Machine-learning estimates, not calculations

AlN (P63mc), migration of interstitial Hf, wurtzite, charge +4 | estimated HSE06 | migration barrier: 1.94 eV
bulk 2H-MoS2, F in interstitial configuration with charge +1 | ML-r2SCAN | migration energy: 1.18 eV
zinc-blende AlAs, Ga on As moving with a neighbouring V_As carrying total charge -2 | ML-r2SCAN | long-range migration barrier: 2.57 eV
monoclinic ZrO2, interstitial Fe in charge state +2 | estimated HSE06 | energy barrier for diffusion (excluding formation): 3.18 eV